Within ML-r2SCAN+rVV10, Ge3TeSe3 (space group C222) is found to have a Drude plasma energy ħΩ_p of 3.10 eV.
Y3La on amorphous SiO2 was studied in ML-DFT-r2SCAN (remark: a learned potential made the glass), where its unrelaxed interfacial separation energy per unit area equals 3.49 J m⁻².